Cu3La2Lu4O12 (#4) / ML-PBEsol+U / static dielectric constant: 20